formula; space group; system; method; remark; result
tetragonal CeMgPa2O8; I-4m2; -; ML-r²SCAN; -; shear modulus 68 GPa
orthorhombic ScTaO4; Cmcm; -; ML-HSE; -; static permittivity 16
monoclinic Sr2PtHfO6; P2_1/c; -; ML-r2SCANh; without LO-TO splitting; top optical phonon 813 cm⁻¹
CrCl3·6H2O; C2/c; -; ML-r2SCAN+U; -; hole mass 13 m_e
SrHoAgTe3; P21/m; -; ML-r2SCAN+rVV10; without LO-TO splitting; top optical phonon 157 cm⁻¹
Ni(111) bonded to Y2SiO5(001); -; -; ML-r2SCAN+rVV10; this method failed a lab check; work of separation 1.2 J/m²
TeTi3O8; P2/c; -; ML-HSE; -; electronic permittivity 5.4
Pnma LaBO3(101) on Pbcn Rh2S3(001), fit 2; -; -; ML-r2SCAN+rVV10; this method failed a lab check; work of separation 0.8 J/m²
non-crystalline GeAsSbTe (atomic ratio Ge:As:Sb:Te = 21:42:24:13); -; -; an ML model of a learned potential; -; density 5.4 g/cm³
TiPt3/Si(110) stack; -; -; ML-r²SCAN; -; interface energy -0.1 J/m²
hexagonal Ti2InSi2; P-6m2; -; ML-r²SCAN; -; resistivity at 300 K 36 μΩ cm
rhombohedral Lu2PtTe; R-3m; -; ML-r²SCAN; -; estimated band gap 0.0 eV
non-crystalline Si20.1P12.4La4O35.5N27.9; -; -; ML-r2SCAN with HSE06's shift; "a learned potential made the glass; this method failed a lab check"; estimated Tauc gap 5.0 eV
trigonal YTi2TaO8; P-3m1; -; ML-r2SCAN+U; -; mean electron mass 1.5 electron masses
cubic GaP; F-43m; Ga vacancy hopping, ion charge: 3, path: the easiest; ML-r2SCAN on a learned potential's paths; -; migration barrier 2.0 eV
amorphous SiO2/HfO2 gate stack with 75% Ge–25% Al oxide dipole layer; -; -; ML-r²SCAN; "a learned potential made the glass; this method failed a lab check; the HfO2 is largely crystalline"; threshold shift 0.02 V
Rb2Sn12O25; P1; -; ML-HSE; -; electronic permittivity 3.4
monolayer HfSe2 contacted by Mo(110); -; -; ML-r2SCAN+rVV10; -; unrelaxed work of separation 1.6 J/m²
Mg3Zr/amorphous Al2O3; -; -; ML-r²SCAN; a learned potential made the glass; unrelaxed work of separation 1.6 J/m²
orthorhombic In5SiBi3O14; Pmm2; (010)-oriented surface; ML-r²SCAN; -; surface energy 0.8 J/m²
Ag(001) bonded to B-terminated W2B(001); -; -; ML-r2SCAN+rVV10; this method failed a lab check; work of separation 2.4 J/m²
P42/n Hf3Ge(110) on C2/c CaGa4O7(100); -; -; ML-r2SCAN+rVV10 with HSE06 band edges; this method failed a lab check; electron barrier 0.3 eV
tetragonal K3BaTeBr3; P4/mmm; -; ML-r2SCAN+rVV10; -; energy of formation -2.0 eV per atom
Cu10Te4S13; Cm, No. 8; thulium substituting for copper; ML-r2SCAN with HSE06 band edges; "further charges may be stable; 4f levels left out"; transition level above valence band (+1/0) 0.9 eV
non-crystalline Al16.6Si16.2Zn4.9O62.3; -; -; ML-r2SCAN+rVV10; a learned potential made the glass; density 2.9 g/cm³
non-crystalline Sn26.7Lu8O65.3; -; -; ML-r2SCAN+rVV10; a learned potential made the glass; Young's modulus 125 GPa
hexagonal MgPtMoO6; P6_322; -; ML-r²SCAN; -; energy of formation -1.7 eV per atom
Gd3BiI2Cl2O4; P1; -; ML-HSE; -; estimated band gap 4.0 eV
orthorhombic MnPt; Pnma; -; ML-r²SCAN; -; mean linear thermal expansion at 300 K 11 ppm/K
orthorhombic Sr6Mg2In; Fmmm; (100)-oriented surface; ML-r²SCAN; -; work function 2.8 eV
Sn(101) on top of CaO(100), coincidence cell 2; -; -; ML-r2SCAN+rVV10; this method failed a lab check; work of separation 0.6 J/m²
trigonal Mg10(CN2)9Cl2; P-3m1; (01-12)-oriented surface; ML-r2SCAN+rVV10; -; ionization potential 5.5 eV